Machine-learning estimates, not calculations

| crystal | method | work of separation [J/m²] |
|---|---|---|
| Hf3AlN(001) [Cmcm]/platinum(110) [Fm-3m] interface | ML-estimated r2SCAN+rVV10 | 5.8 |